Machine-learning estimates, not calculations

Fd-3m LaMg2(110) on P63/mmc Zr2InN(0001); estimated r²SCAN+rVV10; work of separation: 2.38 J/m²
P4/mmm TaRu(101) deposited on P-6m2 MoC(11-20); estimated r²SCAN+rVV10; work of separation: 4.65 J/m²
P4132 Nb3Al2C(100) deposited on C2/c SrGeO3(10-1); estimated r²SCAN+rVV10 (remark: this method failed a lab check: work of separation); work of separation: 1.78 J/m²
Ibam Ti6Ge5(110) deposited on P4/mmm FePt(001); estimated r²SCAN+rVV10; work of separation: 4.92 J/m²
Fm-3m ZrB12(100) on I4/m Hf5Te4(100); estimated r²SCAN+rVV10; work of separation: 1.39 J/m²
P43212 ZnP2(001) deposited on R-3m BaGeF6(10-10); estimated r²SCAN+rVV10; work of separation: 0.4 J/m²
Im-3m Mo(100) deposited on R-3m Ba3Nb2O8(01-12); estimated r²SCAN+rVV10 (remark: this method failed a lab check: work of separation); work of separation: 1.05 J/m²
Immm V3B4(001) deposited on Fm-3m Au(100); estimated r²SCAN+rVV10; work of separation: 4.43 J/m²
Im-3m W(100) on Pnma TcP3(100); estimated r²SCAN+rVV10 (remark: this method failed a lab check: work of separation); work of separation: 4.33 J/m²
P63/mmc Ru(10-11) on P-3m1 CaMg2Bi2(0001); estimated r²SCAN+rVV10 (remark: this method failed a lab check: work of separation); work of separation: 2.13 J/m²
P-62m TaN(10-10) deposited on R-3c AlF3(01-12); estimated r²SCAN+rVV10 (remark: this method failed a lab check: work of separation); work of separation: 1.43 J/m²
P21/c Pd7Se2(001) deposited on I4/mmm Pt2Si(112); estimated r²SCAN+rVV10; work of separation: 2.86 J/m²
Fm-3m TaN(100) on P-3m1 ZrTe2(0001); estimated r²SCAN+rVV10; work of separation: 0.99 J/m²
C2/m Ni3Sn4(100) deposited on Fm-3m NaBr(100); estimated r²SCAN+rVV10 (remark: this method failed a lab check: work of separation); work of separation: 0.74 J/m²
Pnma Pt2Ge3(100) deposited on Im-3m Nb(110); estimated r²SCAN+rVV10; work of separation: 3.73 J/m²
P-3m1 Co2AlSi2(11-20) deposited on P4/mmm NbIr(101); estimated r²SCAN+rVV10; work of separation: 4.08 J/m²
I4/mcm Ta5Si3(101) deposited on Cmcm Fe3Al2Si4(010); estimated r²SCAN+rVV10; work of separation: 4.11 J/m²
R-3 NaBiO3(0001) deposited on P42/mnm MnF2(101); estimated r²SCAN+rVV10; work of separation: 0.44 J/m²
Pnma YCrO3(110) on P4/mbm RbAlF4(100); estimated r²SCAN+rVV10; work of separation: 0.95 J/m²
I41md NbP(101) deposited on I41/amd CaCrO4(110); estimated r²SCAN+rVV10 (remark: this method failed a lab check: work of separation); work of separation: 1.14 J/m²
Fd-3m LaNi2(100) deposited on P21/c TaON(100); estimated r²SCAN+rVV10 (remark: this method failed a lab check: work of separation); work of separation: 2.01 J/m²
Fe(110) on BeO(10−10) (wurtzite structure); estimated r²SCAN+rVV10 (remark: this method failed a lab check: a work of adhesion's change between two substrates); work of separation: 1.46 J/m²
P-6m2 TaN(11-20) deposited on Fm-3m DyH2(111); estimated r²SCAN+rVV10; work of separation: 2.54 J/m²
Re(0001) on O-ended PtCoO2(0001) (delafossite structure); estimated r²SCAN+rVV10 (remark: this method has passed no lab check, and failed one on pairs that react); work of separation: 3.8 J/m²